Values estimated by a neural network for known or invented materials (not first-principles results).

Task: estimate the ML-r2SCAN with hybrid band edges result for a film of La₀.₆Zr₀.₄O₁.₇ on GaN (remark: a learned potential made the glass; this method failed a lab check).
Answer: electron barrier height 1.72 eV

Q: What does ML-r2SCAN with hybrid band edges give for a film of Er₀.₆Nb₀.₄O₁.₉ on GaAs (remark: a learned potential made the glass; this method failed a lab check; 4f levels left out)?
A: The electron barrier height is 1.28 eV.

Q: What does ML-r2SCAN with hybrid band edges give for amorphous Ca0.9Sc0.1O1.05 on GaAs (remark: a learned potential made the glass; this method failed a lab check)?
A: The electron barrier height is 1.47 eV.

Q: What does ML-r2SCAN with hybrid band edges give for a film of Sr₀.₆Zr₀.₄O₁.₄ on 4H-SiC (remark: a learned potential made the glass; this method failed a lab check)?
A: The electron barrier height is -0.05 eV.

Task: estimate the ML-r2SCAN with hybrid band edges result for a film of Dy₀.₆Sr₀.₄O₁.₃ on Ge (remark: a learned potential made the glass; this method failed a lab check; 4f levels left out).
Answer: electron barrier height 2.23 eV

Q: What does ML-r2SCAN with hybrid band edges give for a film of Zr₀.₉Al₀.₁O₁.₉₅ on Ge (remark: a learned potential made the glass; this method failed a lab check)?
A: The electron barrier height is 2.20 eV.

Q: What does ML-r2SCAN with hybrid band edges give for a film of Ho₀.₈Mg₀.₂O₁.₄ on 4H-SiC (remark: a learned potential made the glass; this method failed a lab check; 4f levels left out)?
A: The electron barrier height is -0.12 eV.

Q: What does ML-r2SCAN with hybrid band edges give for a film of Y₀.₈Si₀.₂O₁.₁₆N₀.₂₉ on SiGe₃ (remark: a learned potential made the glass; this method failed a lab check)?
A: The electron barrier height is 2.14 eV.

Q: What does ML-r2SCAN with hybrid band edges give for a film of Ti₀.₃Hf₀.₇O₂ on Ge (remark: a learned potential made the glass; this method failed a lab check)?
A: The electron barrier height is 1.96 eV.

Q: What does ML-r2SCAN with hybrid band edges give for a film of Lu₀.₆P₀.₄O₁.₁₆N₀.₅ on 1L MoTe₂ (remark: a learned potential made the glass; this method failed a lab check)?
A: The electron barrier height is 2.38 eV.

Task: estimate the ML-r2SCAN with hybrid band edges result for a film of Si₀.₇Ta₀.₃O₂.₁₅ on 4H-SiC (remark: a learned potential made the glass; this method failed a lab check).
Answer: electron barrier height 1.53 eV

Task: estimate the ML-r2SCAN with hybrid band edges result for a film of B₀.₆Ga₀.₄O₁.₅ on 1L MoTe₂ (remark: a learned potential made the glass; this method failed a lab check).
Answer: electron barrier height 1.03 eV

Task: estimate the ML-r2SCAN with hybrid band edges result for a film of In₀.₆Si₀.₄O₁.₇ on 4H-SiC (remark: a learned potential made the glass; this method failed a lab check).
Answer: electron barrier height -1.14 eV

Task: estimate the ML-r2SCAN with hybrid band edges result for a film of Tb₀.₆Si₀.₄O₁.₀₃N₀.₄₄ on GaN (remark: a learned potential made the glass; this method failed a lab check; 4f levels left out).
Answer: electron barrier height 1.85 eV

Q: What does ML-r2SCAN with hybrid band edges give for a film of Hf₀.₉B₀.₁O₁.₉₅ on 4H-SiC (remark: a learned potential made the glass; this method failed a lab check)?
A: The electron barrier height is 1.00 eV.

Task: estimate the ML-r2SCAN with hybrid band edges result for amorphous Hf0.9Si0.1O2 on SiGe (remark: a learned potential made the glass; this method failed a lab check).
Answer: electron barrier height 2.14 eV

Q: What does ML-r2SCAN with hybrid band edges give for a film of Al₀.₇In₀.₃O₁.₅ on 1L WSe₂ (remark: a learned potential made the glass; this method failed a lab check)?
A: The electron barrier height is -0.16 eV.

Q: What does ML-r2SCAN with hybrid band edges give for a film of Ta₀.₈Zr₀.₂O₂.₄ on GaSb (remark: a learned potential made the glass; this method failed a lab check)?
A: The electron barrier height is 1.38 eV.

Task: estimate the ML-r2SCAN with hybrid band edges result for a film of Zr₀.₈Sr₀.₂O₁.₁N₀.₄₇ on GaN (remark: a learned potential made the glass; this method failed a lab check).
Answer: electron barrier height 1.13 eV

Q: What does ML-r2SCAN with hybrid band edges give for a film of Zr₀.₉Sr₀.₁O₁.₁₆N₀.₅ on GaN (remark: a learned potential made the glass; this method failed a lab check)?
A: The electron barrier height is 0.93 eV.

Q: What does ML-r2SCAN with hybrid band edges give for amorphous Ti2Y2O7 on GaN (remark: a learned potential made the glass; this method failed a lab check)?
A: The electron barrier height is 1.06 eV.

Q: What does ML-r2SCAN with hybrid band edges give for a film of Hf₀.₃Ge₀.₇O₂ on SiGe₃ (remark: a learned potential made the glass; this method failed a lab check)?
A: The electron barrier height is 1.43 eV.

Q: What does ML-r2SCAN with hybrid band edges give for a film of La₀.₇Si₀.₃O₁.₆₅ on SiGe₃ (remark: a learned potential made the glass; this method failed a lab check)?
A: The electron barrier height is 2.95 eV.

Q: What does ML-r2SCAN with hybrid band edges give for a film of SmInO₃ on 1L MoSe₂ (remark: a learned potential made the glass; this method failed a lab check; 4f levels left out)?
A: The electron barrier height is 0.92 eV.

Task: estimate the ML-r2SCAN with hybrid band edges result for a film of Ca₀.₆Si₀.₄O₁.₄ on 4H-SiC (remark: a learned potential made the glass; this method failed a lab check).
Answer: electron barrier height 1.03 eV

Q: What does ML-r2SCAN with hybrid band edges give for a film of Hf₀.₁Si₀.₉O₂ on 1L MoS₂ (remark: a learned potential made the glass; this method failed a lab check)?
A: The electron barrier height is 3.13 eV.

Task: estimate the ML-r2SCAN with hybrid band edges result for a film of Hf₀.₇Y₀.₃O₁.₈₅ on 1L MoSe₂ (remark: a learned potential made the glass; this method failed a lab check).
Answer: electron barrier height 2.33 eV

Q: What does ML-r2SCAN with hybrid band edges give for a film of N₀.₉Er₀.₁O₂.₄ on 4H-SiC (remark: a learned potential made the glass; this method failed a lab check; 4f levels left out)?
A: The electron barrier height is 1.96 eV.

Task: estimate the ML-r2SCAN with hybrid band edges result for a film of Zn₀.₇Al₀.₃O₁.₁₅ on GaN (remark: a learned potential made the glass; this method failed a lab check).
Answer: electron barrier height 0.31 eV

Q: What does ML-r2SCAN with hybrid band edges give for a film of Ta₀.₇Sc₀.₃O₂.₂ on InGaP₂ (remark: a learned potential made the glass; this method failed a lab check)?
A: The electron barrier height is 1.46 eV.

Q: What does ML-r2SCAN with hybrid band edges give for a film of Hf₀.₈Al₀.₂O₁.₉ on Si (remark: a learned potential made the glass; this method failed a lab check)?
A: The electron barrier height is 1.56 eV.

Task: estimate the ML-r2SCAN with hybrid band edges result for a film of Ti₀.₈Tb₀.₂O₁.₃₈N₀.₃₅ on GaN (remark: a learned potential made the glass; this method failed a lab check; 4f levels left out).
Answer: electron barrier height 0.36 eV